Machine-learning estimates, not calculations

Cd occupying one Ga site and a single Zn atom replacing Ga on neighbouring sites in wurtzite GaN (space group P63mc) was studied in ML-HSE06 (remark: shallow levels aren't counted), where its -1/-2 level relative to the VBM equals 1.23 eV.

A complex of a Be_C substitution and a Na interstitial in cubic diamond (C) was studied in ML-HSE06 (remark: shallow levels aren't counted), where its 0/-1 charge-state transition energy above the VBM equals 1.44 eV.

A complex of B on the Hf sublattice and one S atom in place of a host O atom at nearest-neighbour separation in monoclinic HfO2 was studied in ML-estimated HSE06, where its binding energy at E_F = the conduction band's bottom equals 1.68 eV.

Within surrogate HSE06, substitutional Be on the Zn sublattice next to Re at a Zn site in InGaZnO4 (space group P2/m) (an ordered alloy) (remark: shallow levels aren't counted) is found to have a ε(+3/+2) − E_V of 1.73 eV.